Estimates, from a fitted model

# ML-estimated formation enthalpy [eV/atom]
CuBi3Au3Br18Cl2: -0.49
GdTe2: -1.35
HBr3N2O2: -0.03
Na4Mn6Zn2GeO18: -1.94
NiGa3: -0.31
BaCe0.86Y0.14O2.975: -3.53
Ho2Se3: -2.10
Sm4Al5In3O18: -3.21
SnGa4O7: -2.08
CsHoF4: -3.96
HoIn6CoCu6O18: -1.60
Nb5S4: -0.99
Ca0.3Sr0.7WO4: -2.79
Br3Lu: -2.12
TiP2S7: -0.64
HfSiRh2: -1.06
Sc6GeSe5: -1.72
MgO2: -2.08
TlAg2AsH2F10: -1.79
Nb6Ca7: 0.10
Tl5S3: -0.33
CaPN2 [No. 166]: -1.17
Mn2Ru3SO11: -1.50
FeBrO: -1.25
IMgN: -0.67
ZnFeBiSeF5: -2.05
TaFeSe2: -0.67
In7Pt10: -0.53
NbC0.9761Sn0.0199: -0.72
Sr2GdCu3O7: -2.14
CeAl6: -0.31
Rb3Li(MoO4)2: -2.23